Estimated by a model fitted to DFT

Formula	Space group	Case	Method	Equilibrium binding energy at mid-gap [eV]
monoclinic HfO2	P21/c	complex of substitutional Li on the Hf sublattice and a Cu interstitial	estimated HSE06	2.46